Estimated by a model fitted to DFT

When a boron dopant on a carbon site neighboring an yttrium dopant on a silicon site (B(C)–Y(Si)) in 4H-CSi in #186 is calculated with surrogate HSE06 (remark: shallow levels aren't counted), the charge-state transition level (−2/−1) referenced to the VBM is 2.43 eV.
We ran ML-estimated HSE06 on a beryllium dopant on a hafnium site neighboring carbon in an interstitial position (Be(Hf)–C(i)) in monoclinic HfO2 (remark: shallow levels aren't counted) and found that its charge-state transition level (−2/−1) referenced to the VBM is 4.03 eV.